Formula  Space group  System  Method  Formation energy of a close antisite pair [eV]
Al2Ni6Pd  I4/mcm  single Al ↔ Ni site swap, charge: 0  ML-r2SCAN meta-GGA  0.47
Rb2PdO2  Immm  single Rb ↔ Pd site swap, charge: 0  ML-r2SCAN meta-GGA  3.38
Sr2P2S6  P21/c  P and S on each other's sites, charge: 0  ML-r2SCAN meta-GGA  4.33
MgMnTe2  I-42d  single Mn ↔ Mg site swap, charge: 0  ML-r2SCAN meta-GGA  0.30
Ba2SnO4  I4122  single Sn ↔ Ba site swap, charge: 0  ML-r2SCAN meta-GGA  4.52
Y2CrO6  P2/c  single Cr ↔ Y site swap, charge: 0  ML-r2SCAN meta-GGA  3.47
Na2TiP2  Ibam  Na and Ti on each other's sites, charge: 0  ML-r2SCAN+rVV10  2.12
W5Ga3  I4/mcm  single Ga ↔ W site swap, charge: 0  ML-r2SCAN meta-GGA  1.46
La6Re23Sb  Fm-3m  La and Re on each other's sites, charge: 0  ML-r2SCAN meta-GGA  4.04
NiSeO2  Pm  single Se ↔ Ni site swap, charge: 0  ML-r2SCAN+U  2.58
Ti2CBi  Pmmn  Bi and C on each other's sites, charge: 0  ML-r2SCAN meta-GGA  4.96
GaNbO2  P63/mmc  single Nb ↔ O site swap, charge: 0  ML-r2SCAN meta-GGA  8.55
Mg2CuAg2PdAu2  F-43m  single Mg ↔ Au site swap, charge: 0  ML-r2SCAN meta-GGA  0.34
Ca7Nb6O21  R-3  single Nb ↔ Ca site swap, charge: 0  ML-r2SCAN meta-GGA  2.07
LaMnCu2  P63/mmc  single Cu ↔ Mn site swap, charge: 0  ML-r2SCAN meta-GGA  0.07
IrAsS  P213  single Ir ↔ S site swap, charge: 0  ML-r2SCAN+rVV10  5.08
zinc-blende MgTe  -  single Te ↔ Mg site swap, charge: 0  ML-r2SCAN+rVV10  5.84
FeAlO3  C2/m  single Al ↔ Fe site swap, charge: 0  ML-r2SCAN meta-GGA  0.25
Y6P3TeS2  C2/m  single Te ↔ P site swap, charge: 0  ML-r2SCAN meta-GGA  0.56
Ir6Sn5Si2  P-62m  single Si ↔ Ir site swap, charge: 0  ML-r2SCAN meta-GGA  2.16
MgZrO3  R-3  single Mg ↔ Zr site swap, charge: 0  ML-r2SCAN+rVV10  1.15
Co3Mg2  Pnma  single Co ↔ Mg site swap, charge: 0  ML-r2SCAN meta-GGA  0.76
BiTaO4  P-1  single Bi ↔ Ta site swap, charge: 0  ML-r2SCAN meta-GGA  2.30
NbPdGe  Pnma  single Nb ↔ Pd site swap, charge: 0  ML-r2SCAN meta-GGA  1.25